Estimated by a model fitted to DFT

Within ML-estimated r2SCAN+rVV10, a Mo(111)/Bi₂O₂Se(103) junction (remark: this method failed a lab check: work of separation) is found to have a work of separation of 2.3 J/m². CaF₂(111) with a CoAl(110) overlayer was studied in ML-estimated r2SCAN+rVV10 (remark: this method failed a lab check: a work of adhesion's change between two substrates), where its work of separation equals 0.4 J/m². Within ML-estimated r2SCAN+rVV10, Si-ended W₅Si₃(110) with a Co(0001) overlayer (remark: this method has passed no lab check, and failed one on pairs that react) is found to have a work of separation of 4.2 J/m². a SnO(001)/Cu₂ZnSiTe₄(001) junction was studied in ML-estimated r2SCAN+rVV10, where its work of separation equals 0.4 J/m². Within ML-estimated r2SCAN+rVV10, I4/mmm SrO2(001) on P-43m Cu3NbS4(100) is found to have a work of separation of 0.6 J/m². P63/mmc Mo2GaC(0001) on P63/mmc V2AlC(0001) was studied in ML-estimated r2SCAN+rVV10, where its work of separation equals 6 J/m². Within ML-estimated r2SCAN+rVV10, a HoMg(110)/MgIn₂S₄(100) junction (remark: this method failed a lab check: work of separation) is found to have a work of separation of 2.7 J/m². Within ML-estimated r2SCAN+rVV10, a Cu(111)/NaBr(100) junction (remark: this method failed a lab check: work of separation) is found to have a work of separation of 0.4 J/m².